Estimates for ideal, clean interfaces

[ML-r2SCAN+rVV10] Cm InGa₃N₄(010) [wurtzite (11-20)] on Pnma Mg₂SiO₄(101): interfacial work of separation = 1.8 J m⁻²
[ML-r2SCAN+rVV10] I4̄ Ti₃Ge(110) on P6₃/mmc La(0001): interfacial work of separation = 2.5 J m⁻²
[ML-r2SCAN+rVV10] F4̄3m AlAs(110) on P4/nmm LaOF(101): interfacial work of separation = 0.8 J m⁻²
[ML-r2SCAN+rVV10] Cr(110)/MoN(0001) (remark: this method has passed no lab check, and failed one on pairs that react): interfacial work of separation = 4.6 J m⁻²
[ML-r2SCAN+rVV10] Pnnm OsAs₂(101) on Fm3̄m SrS(100): interfacial work of separation = 0.8 J m⁻²
[ML-r2SCAN+rVV10] Pnnm FeSe₂(010) on Fm3̄m PbTe(100): interfacial work of separation = 0.5 J m⁻²
[ML-r2SCAN+rVV10] Fm-3m Co(110) on I-42d CuGaS2(110) (remark: this method failed a lab check: work of separation): interfacial work of separation = 2.1 J m⁻²
[ML-r2SCAN+rVV10] Cmcm ZrSi(001) on P6₃mc ZnS(101̄0) (remark: this method failed a lab check: work of separation): interfacial work of separation = 1.2 J m⁻²
[ML-r2SCAN+rVV10] Fm3̄m DyH₂(111) on Pnma Co₂Si(001): interfacial work of separation = 2.5 J m⁻²
[ML-r2SCAN+rVV10] Ba(110)/O-terminated PdCoO₂(0001) (remark: this method has passed no lab check, and failed one on pairs that react): interfacial work of separation = 4.4 J m⁻²
[ML-r2SCAN+rVV10] P3̄m1 CaMg₂N₂(101̄1) on I4/mmm Ba₂PbO₄(110): interfacial work of separation = 1.1 J m⁻²
[ML-r2SCAN+rVV10] P3̄m1 SrMg₂N₂(0001) on I4̄2d AgAlTe₂(101): interfacial work of separation = 0.7 J m⁻²
[ML-r2SCAN+rVV10] Cd(0001)/MoB(110) (remark: this method has passed no lab check, and failed one on pairs that react): interfacial work of separation = 1.9 J m⁻²
[ML-r2SCAN+rVV10] F4̄3m ZnSe(110) on R3m InSe(0001): interfacial work of separation = 0.2 J m⁻²
[ML-r2SCAN+rVV10] P4/mmm MnPt(001) on Pnma SrRuO₃(010): interfacial work of separation = 4.9 J m⁻²
[ML-r2SCAN+rVV10] I4₁/amd NbBO₄(100) on P6₃/mmc K₃Bi(101̄0): interfacial work of separation = 0.7 J m⁻²
[ML-r2SCAN+rVV10] Fm3̄m HfN(100) on Cmcm CaPtO₃(011) (remark: this method failed a lab check: work of separation): interfacial work of separation = 4.2 J m⁻²
[ML-r2SCAN+rVV10] P63/mcm Nb5N6(0001) on P-3m1 TiTe2(0001): interfacial work of separation = 1.8 J m⁻²
[ML-r2SCAN+rVV10] Cmcm VB(001) on Pnma ZrPtGe(101): interfacial work of separation = 4 J m⁻²
[ML-r2SCAN+rVV10] Fm3̄m Ni(100) on P6̄2m SrP(101̄0) (remark: this method failed a lab check: work of separation): interfacial work of separation = 2.7 J m⁻²
[ML-r2SCAN+rVV10] Au(001)/C49-structured TiSi₂(010) (remark: this method has passed no lab check, and failed one on pairs that react): interfacial work of separation = 2.8 J m⁻²
[ML-r2SCAN+rVV10] Pm3̄m ThTe(110) on Fd3̄m LaPt₂(110): interfacial work of separation = 2.8 J m⁻²
[ML-r2SCAN+rVV10] P4/mmm MnPt(101) on Fm3̄m Ir(110): interfacial work of separation = 4.5 J m⁻²
[ML-r2SCAN+rVV10] I4/m Nb₄N₅(001) on Cmcm CaSO₄(010) (remark: this method failed a lab check: work of separation): interfacial work of separation = 0.9 J m⁻²
[ML-r2SCAN+rVV10] Im3̄m V(110) on P6₃/mcm Hf₅Al₃N(101̄1): interfacial work of separation = 3.9 J m⁻²
[ML-r2SCAN+rVV10] Cmc2₁ K₂Se₃(010) on Pnma Ba₃GeO(010): interfacial work of separation = 1.3 J m⁻²
[ML-r2SCAN+rVV10] P63/mmc C(0001) on P63/mmc Pm(0001): interfacial work of separation = 0.5 J m⁻²
[ML-r2SCAN+rVV10] Cr(110)/OsB₂(110) (remark: this method has passed no lab check, and failed one on pairs that react): interfacial work of separation = 4.7 J m⁻²
[ML-r2SCAN+rVV10] AgMg(110)/B-terminated Ta₂B(001) (remark: this method has passed no lab check, and failed one on pairs that react): interfacial work of separation = 2.6 J m⁻²
[ML-r2SCAN+rVV10] Fm-3m RbCl(110) on Pm-3m LaAlO3(110): interfacial work of separation = 0.5 J m⁻²
[ML-r2SCAN+rVV10] Zr(0001)/B-terminated Mo₂B(001) (remark: this method has passed no lab check, and failed one on pairs that react): interfacial work of separation = 4.6 J m⁻²
[ML-r2SCAN+rVV10] Pm-3m VTc(100) on Pnma GeS(100) (remark: this method failed a lab check: work of separation): interfacial work of separation = 2.8 J m⁻²